Approximate values: calculated results with some random noise added.

Approximate r2SCAN meta-GGA predicts the transition level above valence band (0/-1) for a defect pair of a C substitutional on N and a N monovacancy in beta-silicon nitride (P6₃/m) to be about 2.78 eV.
Evaluating the vacancy formation energy for migration of the Pd_Ru–V_Ru pair in ruthenium with approximate r2SCAN meta-GGA gives 3.01 eV.
Entry for rhombohedral RbLuO₂(101̄1)/tetragonal SeO₂(100): approximate r2SCAN+rVV10 with HSE06 band edges conduction offset (film less substrate) = 1.44 eV.
Property: segregation energy from the bulk; system: the Sb-for-Si substitution in layer 1 of a-Ni₀.₅₀Si₀.₅₀/Si interface sample 4 (site 1, NN: 1 Ni + 3 Si); approximate r2SCAN (VASP, relaxed) value: -1.0 eV.
Using approximate r2SCAN meta-GGA, we find that the migration barrier (in all three dimensions) for migration of the Si_Zn–V_Zn pair in zincblende zinc sulfide (neutral charge state) is 2.50 eV.
What does approximate r2SCAN+rVV10 with HSE06 band edges give for the hole barrier from the lower sheet into the upper of a PtTeSe/HfS₂ heterobilayer (remark: this method failed a lab check: barrier for holes)? about -1.1 eV.
The hole barrier from the lower sheet into the upper that approximate r2SCAN+rVV10 with HSE06 band edges assigns to MoSSe on ZrSeS (remark: this method failed a lab check: barrier for holes) is about -0.89 eV.
Q: What is the approximate HSE06 hybrid DFT binding energy (positive if they attract) (between neutral defects) for Ca on Hf's site next to Sn on Hf's site in monoclinic HfO2 (P21/c) (remark: the host may rearrange around Ca_Hf–Sn_Hf(0); the host may rearrange around Ca_Hf(0))? A: 0.24 eV.
For the transition level above valence band (+2/0) of a defect pair of a Sr substitutional on Hf and an O monovacancy in hafnium oxide (Pca2₁) (remark: the host may rearrange around Sr_Hf–v_O(+2)), approximate r2SCAN meta-GGA yields -0.1 eV.
